compound	method	electron Schottky barrier [eV]
tetragonal zirconia-type ZrO$_2$(101) with an Al(111) overlayer	ML-r2SCAN+rVV10 with HSE06 band edges	1.24